Machine-learning estimates, not calculations

| Crystal | Theory | Remark | Result |
|---|---|---|---|
| YMg(100)/CoPt(001) | ML-predicted r²SCAN+rVV10 | - | ideal work of separation (W_sep) 4.16 J/m2 |
| Li(110) on NbC(110) (rock salt structure) | ML-predicted r²SCAN+rVV10 | this method has passed no lab check, and failed one on pairs that react | separation work 2.76 J/m2 |
| Mo₅Ge₃(100)/Rb₂O(100) | ML-predicted r²SCAN+rVV10 | this method failed a lab check: work of separation | ideal work of separation (W_sep) 1.54 J/m2 |
| As(0001)/Ti₂O₃(112̄0) | ML-predicted r²SCAN+rVV10 | - | ideal work of separation (W_sep) 0.51 J/m2 |